Machine-learning estimates, not calculations

CuAl (11$\bar{2}$)/LaMg$_2$ (110)
functional: estimated r2SCAN+rVV10
separation work: 2.61 J m⁻²

Pm-3m Ti3InN(100) on R32 Ni3Se2(10-11)
functional: estimated r2SCAN+rVV10
separation work: 2.96 J m⁻²